## largely disordered Ni3Hf deposited on amorphous ZrO2, with 7 O/nm² at the interface
ML-DFT (r2SCAN) results
remark: a learned potential made the glass; this method failed a lab check
effective work function: 4.0 eV

## Fe1 K4 Te3 (#62), Fe_K defect
ML-hybrid DFT (HSE06) results
remark: further charges may be stable
(0/+) defect level above the top of the valence band: 1.1 eV

## SnS2 monolayer contacted by W(111)
ML-r2SCAN+rVV10 results
unrelaxed work of separation W_sep: 7.8 J/m^2

## GaSb/In0.5625Ga0.4375As0.125Sb0.875 heterostructure, strained to In0.25Al0.75Sb (110)
ML-HSE06+SOC results
remark: this method failed a lab check
CBM of In0.5625Ga0.4375As0.125Sb0.875 relative to GaSb: -0.1 eV